# Estimates from a network trained on simulations for real and hypothetical materials

Q: What does an ML model of the study of adsorption in HSE06 (starting from r2SCAN's structures) give for the Ag9Ga3Tm2 (001) surface [C2/c, #15]?
A: The ΔE_ads(CO) at the HSE06 level is -0.9 eV.

Q: What does ML-HSE06 give for a fluorine dopant on an oxygen site (F_O) in ordered BaZr0.5Ti0.5O3 [Fm-3m, #225] (remark: further charges may be stable)?
A: The (+/0) thermodynamic transition level above the valence band edge is 3.7 eV.

Q: What does ML-r²SCAN give for AsLi3O4 [P2/c, #13]?
A: The static relative permittivity is 10.

Task: estimate the ML-r²SCAN result for a-Si0.7Lu0.16B0.14OxNy (N/(N+O) = 0.64) (remark: a learned potential made the glass).
Answer: εs 9

Q: What does ML-HSE06 give for the AsO5Sb (001) surface [P212121, #19] (from the bulk band edges)?
A: The ionization energy is 10.8 eV.

Task: estimate the ML-r²SCAN result for amorphous ZrO2 with an AlOs overlayer (remark: a learned potential made the glass).
Answer: unrelaxed work of separation 2.7 J/m2

Q: What does ML-r²SCAN give for Er2InCu [Amm2] (remark: 4f levels left out)?
A: The estimated band-gap energy is 0.0 eV.

Task: estimate the ML-r²SCAN result for Mn2RhSnO6 [P21/c].
Answer: hole effective mass 4 mₑ

Q: What does ML-r2SCAN with HSE06's shift give for a-Zr0.66Hf0.19La0.15O1.925 (remark: a learned potential made the glass; this method failed a lab check)?
A: The estimated Tauc bandgap Eg is 5.2 eV.

Task: estimate the ML-r²SCAN result for PSe5Y6 [C2/m, #12].
Answer: plasma frequency 4.0 eV

Task: estimate the ML-r²SCAN result for amorphous HfO2 with an AlOs overlayer, with 4.5 O/nm² at the interface (remark: a learned potential made the glass).
Answer: unrelaxed work of separation 3.3 J/m2

Task: estimate the ML-r²SCAN result for AgAu6Mg5 [P-31m, #162].
Answer: estimated band-gap energy 0.0 eV